Surrogate-model predictions

| Crystal | Space group | System | Functional | Result |
|---|---|---|---|---|
| beta-gallia | C2/m, #12 | $\mathrm{Li_{i}}$-$\mathrm{La_{Ga}}$ complex | ML-estimated HSE06 | pairing energy (energy released on pairing) for ($\mathrm{La_{Ga}}$-$\mathrm{Li_{i}}$)$^{+}$ formed from $\mathrm{La_{Ga}}^{0}$ + $\mathrm{Li_{i}}^{+}$ 0.14 eV |
| elemental silicon | - | $\mathrm{Pd_{Si}}$-$\mathrm{Ge_{Si}}$ complex | surrogate HSE06 | pairing energy (energy released on pairing) for ($\mathrm{Ge_{Si}}$-$\mathrm{Pd_{Si}}$)$^{+}$ formed from $\mathrm{Ge_{Si}}^{0}$ + $\mathrm{Pd_{Si}}^{+}$ 0.07 eV |
| InGaZnO4 | P2/m | Li on Zn's site next to Te on O's site, an ordered alloy | ML-predicted HSE06 | pairing energy (energy released on pairing) for ($\mathrm{Li_{Zn}}$-$\mathrm{Te_{O}}$)$^{4+}$ formed from $\mathrm{Li_{Zn}}^{0}$ + $\mathrm{Te_{O}}^{4+}$ 2.64 eV |
| antiferrodistortive strontium titanium oxide | - | $\mathrm{S_{O}}$-$\mathrm{Re_{Ti}}$ complex | ML-estimated HSE06 | pairing energy (energy released on pairing) for neutral defects 0.15 eV |
| wurtzite ZnO | P63mc | Sr on Zn's site next to Ta on Zn's site | ML-HSE06 | pairing energy (energy released on pairing) for ($\mathrm{Sr_{Zn}}$-$\mathrm{Ta_{Zn}}$)$^{+}$ formed from $\mathrm{Sr_{Zn}}^{0}$ + $\mathrm{Ta_{Zn}}^{+}$ 0.09 eV |
| α-aluminium oxide | R$\bar{3}$c, #167 | $\mathrm{Re_{Al}}$-$\mathrm{Ge_{Al}}$ complex | ML-estimated HSE06 | pairing energy (energy released on pairing) for Fermi level at the valence band maximum -2.19 eV |
| baddeleyite-type hafnium dioxide | - | $\mathrm{V_{O}}$-$\mathrm{Na_{Hf}}$ complex | surrogate HSE06 | pairing energy (energy released on pairing) for ($\mathrm{Na_{Hf}}$-$\mathrm{V_{O}}$)$^{+}$ formed from $\mathrm{Na_{Hf}}^{-}$ + $\mathrm{V_{O}}^{2+}$ 1.58 eV |
| gallium monoarsenide | - | $\mathrm{Sn_{Ga}}$-$\mathrm{I_{As}}$ complex | surrogate HSE06 | pairing energy (energy released on pairing) for Fermi level in the middle of the gap -0.86 eV |
| 4H-SiC | P63mc | Bi on C's site next to vanadium (V, which isn't a vacancy) on Si's site | ML-predicted HSE06 | pairing energy (energy released on pairing) for neutral defects 2.21 eV |
| rutile GeO2 | P42/mnm | Al on Ge's site next to Mo on Ge's site | ML-estimated HSE06 | pairing energy (energy released on pairing) for neutral defects 3.28 eV |
| β-trisilicon tetranitride | - | $\mathrm{Y_{Si}}$-$\mathrm{C_{N}}$ complex | estimated HSE06 | pairing energy (energy released on pairing) for ($\mathrm{C_{N}}$-$\mathrm{Y_{Si}}$)$^{+}$ formed from $\mathrm{C_{N}}^{+}$ + $\mathrm{Y_{Si}}^{0}$ 0.86 eV |
| hafnium zirconate | Pc, #7 | $\mathrm{P_{O}}$-$\mathrm{La_{Zr}}$ complex, an ordered alloy | ML-estimated HSE06 | pairing energy (energy released on pairing) for Fermi level in the middle of the gap 0.21 eV |